Estimates for ideal, clean interfaces

HfN(100) grown on Ni3Si(100) by ML-estimated r2SCAN+rVV10 → work of separation 3.8 J/m²
IrO2(110) grown on CaCN2(01-12) by ML-estimated r2SCAN+rVV10 (remark: this method failed a lab check: work of separation) → work of separation 1.4 J/m²
P63/mmc Ti3Al(0001) on R-3m BaGeF6(01-12) by ML-estimated r2SCAN+rVV10 (remark: this method failed a lab check: work of separation) → work of separation 1.33 J/m²
Fm-3m K2Pt(111) on R-3c NdAlO3(10-11) by ML-estimated r2SCAN+rVV10 → work of separation 0.93 J/m²
N-terminated ε-Fe2N-type Ta2N(11−21)–TiN(001) interface by ML-estimated r2SCAN+rVV10 (remark: this method has passed no lab check, and failed one on pairs that react) → work of separation 1.68 J/m²
ScSe(100) grown on HfTe5(010) by ML-estimated r2SCAN+rVV10 → work of separation 0.62 J/m²
Nb5Se4(100) grown on ZrC(100) by ML-estimated r2SCAN+rVV10 → work of separation 0.84 J/m²
Al(001) on Na2O(110) (antifluorite structure) by ML-estimated r2SCAN+rVV10 (remark: this method failed a lab check: a work of adhesion's change between two substrates) → work of separation 1.52 J/m²
Cu3Al(001) grown on Ti2GaC(0001) by ML-estimated r2SCAN+rVV10 → work of separation 4.14 J/m²
rock salt-type TaC(001)–Y(0001) interface by ML-estimated r2SCAN+rVV10 (remark: this method has passed no lab check, and failed one on pairs that react) → work of separation 2.91 J/m²
P63/m Nb3Se4(11-20) on Pnma PtSi(100) by ML-estimated r2SCAN+rVV10 → work of separation 1.45 J/m²
MoSe2(0001) grown on ScAl3C3(0001) by ML-estimated r2SCAN+rVV10 → work of separation 1.23 J/m²